Machine-learning estimates, not calculations

Cmcm LaRh(010) on I4/mcm Ba3TiS5(001) was studied in surrogate r²SCAN+rVV10 (remark: this method failed a lab check: work of separation), where its work of separation (WoS) equals 0.77 J/m^2.

AuZn(111) (Pm-3m) deposited on CaCd2P2(10-11) (P-3m1) was studied in surrogate r²SCAN+rVV10 (remark: this method failed a lab check: work of separation), where its work of separation (WoS) equals 1.36 J/m^2.

Cc Ga2Se3(010) on F-43m InSb(100) was studied in surrogate r²SCAN+rVV10, where its work of separation (WoS) equals 0.48 J/m^2.

Within surrogate r²SCAN+rVV10, Pm-3n Mo3Ge(111) on P-3m1 ZrSe2(0001) (remark: this method failed a lab check: work of separation) is found to have a work of separation (WoS) of 1.64 J/m^2.

C2/m Ni3Sn4(001) on Pm-3m CsAu(110) was studied in surrogate r²SCAN+rVV10 (remark: this method failed a lab check: work of separation), where its work of separation (WoS) equals 0.9 J/m^2.

Within surrogate r²SCAN+rVV10, Cr(110) bonded to Li3PO4(010) (remark: this method failed a lab check: a work of adhesion's change between two substrates) is found to have an interfacial cleavage energy of 1.01 J/m^2.

Within surrogate r²SCAN+rVV10, LaGa2(10-12) (P6/mmm) deposited on ZnSnSb2(110) (I-42d) (remark: this method failed a lab check: work of separation) is found to have a work of separation (WoS) of 1.67 J/m^2.

Within surrogate r²SCAN+rVV10, Pbam Y4C5(010) on P21/m HfSe3(001) (remark: this method failed a lab check: work of separation) is found to have a work of separation (WoS) of 1.86 J/m^2.

Within surrogate r²SCAN+rVV10, PtCoO2(0001) (R-3m) deposited on LaRh2(110) (Fd-3m) is found to have a work of separation (WoS) of 4.84 J/m^2.

Within surrogate r²SCAN+rVV10, Hf2Te(001) (C2/m) deposited on PbSe(111) (Fm-3m) (remark: this method failed a lab check: work of separation) is found to have a work of separation (WoS) of 0.82 J/m^2.

Within surrogate r²SCAN+rVV10, Sb(0001) bonded to TiAl-terminated Ti3AlN(001) (remark: this method has passed no lab check, and failed one on pairs that react) is found to have an interfacial cleavage energy of 1.64 J/m^2.

Within surrogate r²SCAN+rVV10, P63/mmc Ti2AlN(0001) on C2/m MnPS3(001) (remark: this method failed a lab check: work of separation) is found to have a work of separation (WoS) of 3.4 J/m^2.

P4/mmm MnPt(001) on Pnma Sb2Se3(101) was studied in surrogate r²SCAN+rVV10 (remark: this method failed a lab check: work of separation), where its work of separation (WoS) equals 1.97 J/m^2.

Within surrogate r²SCAN+rVV10, Ba2MgWO6(111) (Fm-3m) deposited on Si(110) (Fd-3m) is found to have a work of separation (WoS) of 0.94 J/m^2.

Within surrogate r²SCAN+rVV10, UO3(110) (Pm-3m) deposited on Sb2Se3(101) (Pnma) is found to have a work of separation (WoS) of 0.35 J/m^2.

ScPt3(111) (Pm-3m) deposited on CdO(100) (Fm-3m) was studied in surrogate r²SCAN+rVV10 (remark: this method failed a lab check: work of separation), where its work of separation (WoS) equals 1.86 J/m^2.

Within surrogate r²SCAN+rVV10, TaAs2(20-1) (C2/m) deposited on Hf2S(10-12) (P6_3/mmc) is found to have a work of separation (WoS) of 3.66 J/m^2.

ThN(100) (Fm-3m) deposited on PtAl(100) (P2_13) was studied in surrogate r²SCAN+rVV10, where its work of separation (WoS) equals 2.41 J/m^2.

Li(110) (Im-3m) deposited on BaSe(100) (Fm-3m) was studied in surrogate r²SCAN+rVV10 (remark: this method failed a lab check: work of separation), where its work of separation (WoS) equals 0.49 J/m^2.

Within surrogate r²SCAN+rVV10, Pd(100) (Fm-3m) deposited on V2B3(010) (Cmcm) is found to have a work of separation (WoS) of 4.79 J/m^2.

Within surrogate r²SCAN+rVV10, Pm-3m ThTe(110) on Pnma GeSe(001) (remark: this method failed a lab check: work of separation) is found to have a work of separation (WoS) of 1.25 J/m^2.

Pm-3m AuZn(110) on P63/m AcCl3(10-10) was studied in surrogate r²SCAN+rVV10 (remark: this method failed a lab check: work of separation), where its work of separation (WoS) equals 0.35 J/m^2.

ThTe(110) (Pm-3m) deposited on CaZn2P2(0001) (P-3m1) was studied in surrogate r²SCAN+rVV10 (remark: this method failed a lab check: work of separation), where its work of separation (WoS) equals 1.08 J/m^2.

Within surrogate r²SCAN+rVV10, Tl(10-10) (P6_3/mmc) deposited on MgTiO3(01-12) (R-3) (remark: this method failed a lab check: work of separation) is found to have a work of separation (WoS) of 0.51 J/m^2.